Learned estimates of DFT results (not simulated directly).

ML-r²SCAN gives the Y-Mn-Ir compound Y5MnIr6 in Immm a plasma frequency of 4.12 eV.
ML-GGA-PBEsol gives the (101) surface plane of potassium niobium oxide (KNb5O8) in I4mm a work function of 2.95 eV.
ML-r²SCAN gives the (012) surface of YCoSn2 in P21/m a surface energy of 0.88 J/m².
ML-HSE06 predicts that KRu3O9 in C2/m has an estimated band gap of 0.00 eV.
ML-r²SCAN predicts that gadolinium niobium oxide (Gd3NbO7) in Pnma has a mean electron effective mass of 2.53 electron masses.
ML-r²SCAN predicts that Pd9SnCu3FeHf2 in P4mm has a bulk modulus of 173 GPa.
ML-r²SCAN gives the Ta-Ti-Fe-Pt compound Ta3TiFe2Pt in P4/mmm an estimated band gap of 0.00 eV.
ML-DD-RSH-CAM predicts that the point defect V(Ca) in calcium phosphide (CaP2) in I4_122 (remark: further charges may be stable) has a transition level above valence band (0/-1) of 0.31 eV.
ML-r²SCAN predicts that amorphous hafnium oxide covered by Tc3Sr (remark: a learned potential made the glass; this method failed a lab check) has an effective work function of 3.29 eV.
ML-r²SCAN gives barium yttrium silver sulfide (BaYAgS3) in Cmcm (remark: without LO-TO splitting) a highest zone-center phonon frequency of 286 cm⁻¹.
ML-r²SCAN predicts that Y2Ge2O5Se2 in I4/mmm has a static dielectric constant of 14.4.
ML-r²SCAN predicts that the (221) surface plane of TcAl6SnAg8F32 in P-1 has an ionization potential of 5.55 eV.